ML-r2SCAN+rVV10 gives Ba$_{3}$ZnBi$_{6}$Se$_{13}$ in P2$_{1}$/m, monoclinic a ΔE$_{f}$ of -1.00 eV per atom.
ML-r2SCAN+rVV10 predicts that Ba$_{2}$PtAuBi$_{2}$ in P$\bar{6}$m2, hexagonal has a ΔE$_{f}$ of -0.88 eV per atom.
ML-r²SCAN predicts that HfCr$_{3}$N$_{2}$As$_{2}$ in P2$_{1}$2$_{1}$2, orthorhombic has a ΔE$_{f}$ of -0.74 eV per atom.
ML-r2SCAN+U+rVV10 predicts that Mn$_{3}$BrCl$_{2}$H$_{6}$ in C2/m, monoclinic has a ΔE$_{f}$ of -0.54 eV per atom.
ML-r2SCAN+rVV10 gives SrLaY$_{2}$Se$_{4}$ in P2/m, monoclinic a ΔE$_{f}$ of -2.17 eV per atom.
ML-r2SCAN+rVV10 gives Ba$_{3}$Ra$_{9}$V$_{8}$Se$_{32}$ in P4/mbm, tetragonal a ΔE$_{f}$ of -1.56 eV per atom.
ML-r2SCAN+rVV10 gives Ag$_{2}$CuF$_{4}$ in I4/mmm, tetragonal a ΔE$_{f}$ of -1.41 eV per atom.
ML-r²SCAN gives Y3Nb4Pd24Au in P4/mmm a ΔE$_{f}$ of -0.60 eV per atom.